Output of a DFT surrogate for real and hypothetical materials

[ML-r²SCAN+rVV10] monoclinic K15CoSn6Te4Rh (001) surface (P2/m, monoclinic): work function Φ = 2.04 eV
[ML-r2SCAN meta-GGA] crystalline Mo3ZrC4 on amorphous HfO2 (remark: a learned potential made the glass; this method failed a lab check): Φm,eff = 4.21 eV
[ML-r2SCAN meta-GGA] BaLa5ZnInPo5Te6 (P1), temperature: 300: Tr(κL)/3 of the isotopically pure material at 300 K (BTE, r2SCAN functional) = 0.74 W/(m·K)
[ML-r2SCAN meta-GGA] orthorhombic Hf4Zr6Al4V2Co (010) surface (Cmcm, orthorhombic): work function Φ = 3.73 eV